The following values are all machine-learning estimates of the named functional's results, rather than calculations or measurements. Some random noise has been added.

According to ML-predicted r2SCAN, the relaxed separation work (lower of the values for leaving the impurity on the film or on the substrate) for Ni2Si(101) (Co2Si structure) covered first with 4.2e14 atoms/cm² of B and then with Cu3Au(111) (remark: not checked against measurements) equals 2.4 J/m².
Note on the complex formed when an extra Cl atom between lattice sites joins the vacancy-dopant cluster AlV in silicon (remark: all defects neutral): binding energy of the added interstitial with ML-predicted HSE06 is 3.65 eV.
This section concerns the complex formed when one Ti atom in an interstitial position joins a vacancy with three In on neighbouring lattice sites in silicon, whose trap binding energy (last interstitial only, all species neutral, positive if trapped) in ML-predicted HSE06 is 1.3 eV.
For the Ba_Cd substitutional defect directly beside the V_Cd defect in CdTe (F-43m) (remark: all defects neutral), the ML-predicted HSE06 binding energy is about 0.40 eV.
The segregation energy per atom (most stable interface position minus a position inside the semiconductor) that ML-predicted r2SCAN assigns to Ir on Si(001) with a substitutional As atom at the interface (remark: an idealized interface) is -1.1 eV.
Entry for the B interstitial immediately neighbouring a single Sb atom replacing Se in zinc-blende ZnSe: ML-predicted HSE06 binding energy (drop in energy from two distant neutral defects to one neutral pair) = 2.9 eV.
